Formula & Symmetry & Case & Method & Remark & Result \\
\hline
Te-As-Ge glass (26 at.% As and 7 at.% Ge, balance Te) & - & - & an ML model of a learned potential & - & volumetric mass density 5.4 g cm⁻³ \\
Ca3Mg3Fe2Al & Cmcm & - & ML-r²SCAN & - & ħω_p 2.7 eV \\
Hf5Zn3 & R-3 & - & ML-r2SCAN+rVV10 & - & compression modulus 118 GPa \\
Al2PdPtO7 & Fd-3m & - & ML-r²SCAN & - & average electron effective mass 1.3 m_e \\
Si6H12CaO14P2 & P-1 & - & ML-r2SCAN+rVV10 & - & effective hole mass 6 m_e \\
Se-In-Te-As glass (12 at.% In, 7 at.% Te and 3 at.% As, balance Se) & - & - & ML-r2SCAN+rVV10 & a learned potential made the glass & per-atom formation energy -0.1 eV per atom \\
ZrAu2As3 & P6/mmm & - & ML-r²SCAN & - & formation enthalpy -0.2 eV per atom \\
Ti7V8BO28 & P1 & (10-1) surface & ML-r2SCAN+U & - & E_vac − E_VBM 4.9 eV \\
Ca5As2Sb & I4/mcm & neutral Ca-site vacancy (VCa), Ca-rich & ML-r²SCAN & - & E_form 1.4 eV \\
KFe2Hf4O11(OH) & C2/m & - & ML-r2SCAN+U & - & shear modulus G 43 GPa \\
Ti2AlC on GaAs(001) & - & - & ML-r²SCAN & - & interfacial energy γ -0.2 J/m2 \\
HfO2 (001) [P42/nmc]/YOF (0001) [R-3m] heterojunction & - & - & ML-r2SCAN+rVV10 with HSE06 band edges & - & valence band offset ΔEv (positive if lower in the substrate) -0.5 eV \\
Mg15B4N14 & P4 & neutral N vacancy, N-rich & ML-r²SCAN & - & E_form 2.4 eV \\
Ca2MnTiO5 & Ima2 & - & ML-r2SCAN+U & - & average electron effective mass 1.3 m_e \\
β-W & - & dilute Nb impurity & ML-r²SCAN & - & solution energy relative to the elemental solute 0.1 eV \\
S-Ge-Te glass (28 at.% Ge and 12 at.% Te, balance S) & - & - & ML-r2SCAN with HSE06's shift & a learned potential made the glass; this method failed a lab check & estimated band gap energy by the Tauc method 1.8 eV \\